Estimates for ideal, clean interfaces

Task: estimate the surrogate r2SCAN+rVV10 result for orthorhombic PdSi(011) deposited on rhombohedral CaCN₂(011̄2) (remark: this method failed a lab check: work of separation).
Answer: separation work 1.05 J m-2

Q: What does surrogate r2SCAN+rVV10 give for P42/n Nb3Si(100) on Pmmn TaNi3(001)?
A: The separation work is 4.28 J m-2.

Task: estimate the surrogate r2SCAN+rVV10 result for tetragonal CdSiAs₂(101) deposited on trigonal BaZnO₂(011̄2).
Answer: separation work 0.78 J m-2

Task: estimate the surrogate r2SCAN+rVV10 result for bct In(101) deposited on half-Heusler YNiSb(110) (remark: this method failed a lab check: work of separation).
Answer: separation work 1.5 J m-2

Q: What does surrogate r2SCAN+rVV10 give for Fm-3m HfC(100) on P-3m1 Nd2O3(0001) (remark: this method failed a lab check: work of separation)?
A: The separation work is 1.37 J m-2.

Task: estimate the surrogate r2SCAN+rVV10 result for A15 Nb₃Au(100) deposited on β-Co(100).
Answer: separation work 4 J m-2

Task: estimate the surrogate r2SCAN+rVV10 result for cubic Pd₃Sn(100) deposited on cubic LaPt₂(110).
Answer: separation work 3.13 J m-2

Q: What does surrogate r2SCAN+rVV10 give for I4/mmm TiAl3(001) on R-3m NaLuS2(0001) (remark: this method failed a lab check: work of separation)?
A: The separation work is 0.52 J m-2.

Task: estimate the surrogate r2SCAN+rVV10 result for orthorhombic IrSi(101) deposited on hexagonal PtSn(101̄0).
Answer: separation work 2.17 J m-2

Q: What does surrogate r2SCAN+rVV10 give for fluorite-type PtIn₂(111) deposited on CaCu5-type ThIr₅(0001)?
A: The separation work is 3.14 J m-2.

Task: estimate the surrogate r2SCAN+rVV10 result for orthorhombic BaZnF₄(010) deposited on tetragonal BaWO₄(001).
Answer: separation work 0.56 J m-2

Q: What does surrogate r2SCAN+rVV10 give for hexagonal TaB₂(0001) deposited on tetragonal CoSn₂(100)?
A: The separation work is 2.95 J m-2.

Q: What does surrogate r2SCAN+rVV10 give for W5Si3-type V₅Si₃(110) deposited on orthorhombic AuSn₄(010)?
A: The separation work is 2.45 J m-2.

Q: What does surrogate r2SCAN+rVV10 give for P63/mmc Ru(0001) on C2/m Nb6C5(11-1)?
A: The separation work is 4.09 J m-2.

Q: What does surrogate r2SCAN+rVV10 give for tetragonal Pt₂Si(112) deposited on tetragonal AlInAs₂(001) [zincblende (100)] (remark: this method failed a lab check: work of separation)?
A: The separation work is 1.41 J m-2.

Q: What does surrogate r2SCAN+rVV10 give for hexagonal VB₂(101̄2) deposited on rhombohedral Cs₂O(0001) (remark: this method failed a lab check: work of separation)?
A: The separation work is 0.67 J m-2.

Task: estimate the surrogate r2SCAN+rVV10 result for cubic K₂Se(110) deposited on cubic Rb₂S(110).
Answer: separation work 0.66 J m-2

Task: estimate the surrogate r2SCAN+rVV10 result for rhombohedral Ti₅Al₂C₃(0001) deposited on rhombohedral Pt₃Te₄(0001).
Answer: separation work 2.69 J m-2

Task: estimate the surrogate r2SCAN+rVV10 result for B2 PrCd(100) deposited on tetragonal ZrS(001).
Answer: separation work 1.4 J m-2

Q: What does surrogate r2SCAN+rVV10 give for P-Ti₃AlC(100) deposited on NaCl-type KH(100) (remark: this method failed a lab check: work of separation)?
A: The separation work is 0.89 J m-2.

Task: estimate the surrogate r2SCAN+rVV10 result for body-centered cubic Nb(110) deposited on MgCu2-type HfMo₂(110).
Answer: separation work 4.45 J m-2

Task: estimate the surrogate r2SCAN+rVV10 result for Sr(001) on PtSi(210) (MnP structure) (remark: this method has passed no lab check, and failed one on pairs that react).
Answer: ideal work of separation (W_sep) 2.18 J m-2

Task: estimate the surrogate r2SCAN+rVV10 result for Chevrel-phase Mo₃Te₄(101̄1) deposited on rhombohedral Al₂O₃(011̄2) (remark: this method failed a lab check: work of separation).
Answer: separation work 0.62 J m-2

Q: What does surrogate r2SCAN+rVV10 give for Pmmn Ag3Sn(100) on Pbam Pb3O4(110) (remark: this method failed a lab check: work of separation)?
A: The separation work is 0.75 J m-2.